In the case of tetragonal Al5Co (I4/mcm), the room-temperature ML-estimated lattice constant a is 0.694 nm.
We take the ML-estimated H_V of Ga2Rh5Si to be 7.4 GPa.
The ML-estimated static dielectric constant of FeK22O15Se equals 8.2.
Under ambient conditions, CaMg7O30Si2Te9 has an ML-estimated rigidity modulus of 24.2 GPa.
-- ML-estimated melting point of Br3Tm is 1200 K
For Al22Au2InLa6Nb, the room-temperature ML-estimated lattice thermal conductivity is 15.9 W/m·K.
% Ba2Hf2H2CS9: ML-estimated melting point = 1142 K
PbTi0.63Sn0.37O3: ML-estimated ε_0 = 558